Estimated by a model fitted to DFT

surrogate r2SCAN+rVV10 predicts that a Pna2<sub>1</sub> CdP<sub>2</sub>(100)/4H SiC(11-20) junction has a work of separation W<sub>sep</sub> of 1.19 J/m².

surrogate r2SCAN+rVV10 gives P4/mbm YB4(100) on P-3m1 HfTe2(0001) a work of separation W<sub>sep</sub> of 1.03 J/m².

surrogate r2SCAN+rVV10 predicts that a Fm-3m ZrC(100)/R-3 MgPSe<sub>3</sub>(0001) junction (remark: this method failed a lab check: work of separation) has a work of separation W<sub>sep</sub> of 0.6 J/m².

surrogate r2SCAN+rVV10 gives a Fm-3m TbAs(100)/Fm-3m Ca(100) junction a work of separation W<sub>sep</sub> of 1.81 J/m².

surrogate r2SCAN+rVV10 predicts that a P4/mbm Hf<sub>3</sub>Si<sub>2</sub>(110)/P-6m2 WC(10-11) junction has a work of separation W<sub>sep</sub> of 4.53 J/m².

surrogate r2SCAN+rVV10 gives a P-3m1 TiSe<sub>2</sub>(0001)/R-3m Ba<sub>2</sub>NF(0001) junction (remark: this method failed a lab check: work of separation) a work of separation W<sub>sep</sub> of 0.55 J/m².

surrogate r2SCAN+rVV10 predicts that P42/mnm IrO2(101) on Fm-3m YSb(100) has a work of separation W<sub>sep</sub> of 2.46 J/m².

surrogate r2SCAN+rVV10 gives a Fddd TiGe<sub>2</sub>(001)/Fm-3m TbAs(100) junction a work of separation W<sub>sep</sub> of 1.39 J/m².

surrogate r2SCAN+rVV10 predicts that a Pnma Pt<sub>2</sub>Ge<sub>3</sub>(100)/Pm-3m ThTe(110) junction has a work of separation W<sub>sep</sub> of 2.32 J/m².

surrogate r2SCAN+rVV10 gives a R-3c InBO<sub>3</sub>(10-14)/P4<sub>1</sub>2<sub>1</sub>2 TeO<sub>2</sub>(100) junction a work of separation W<sub>sep</sub> of 0.76 J/m².

surrogate r2SCAN+rVV10 gives P6/mmm TiB2(0001) on I4/mcm Ir3Si(101) a work of separation W<sub>sep</sub> of 6.6 J/m².

surrogate r2SCAN+rVV10 gives Pm-3m ScPd3(110) on I41/amd BaCu2O2(001) (remark: this method failed a lab check: work of separation) a work of separation W<sub>sep</sub> of 2.41 J/m².